Estimates, from a fitted model

# ML-estimated bulk modulus [GPa]; ML-estimated energy of formation [eV/atom]; ML-estimated melting point [K]; ML-estimated Debye temperature [K]; ML-estimated linear thermal expansion coefficient [10⁻⁶/K]
Cr0.15Ni2Sn2.85 = 120, -0.22, 1106, 280, 14
Ba0.8Sr3.2Fe4Se11 = 36, -1.15, 1215, 210, 17
As7Mg9Na3 = 41, -0.75, 1382, 330, 19
Cs2Fe2S9Ta2 = 23, -1.12, 1223, 180, 20
Ga1.002HPb0.003S0.1O1.9 = 100, -1.79, 1138, 500, 11
Ni6AlSiC4 = 200, -0.11, 1444, 420, 11
Eu0.7Ca0.3O = 110, -3.21, 2263, 380, 14
P-3 Ag7Si3 = 100, 0.07, 985, 250, 18
Ni3.75Li11.25Si4 = 49, -0.33, 1011, 420, 22
Sr2MgSi1.3Ti0.7O7 = 110, -3.32, 1801, 520, 9
BrO2PPb = 41, -1.62, 881, 210, 19
CdF7NaNi2 = 79, -2.42, 1280, 380, 18
Ti3Si0.63Ge0.37C2 = 170, -0.90, 2460, 740, 9
FeC8 = 170, 0.22, 1775, 860, 6.0
Pnma YbHC3O6 = 37, -1.76, 857, 310, 16
Ca3N = 33, -0.68, 1193, 270, 21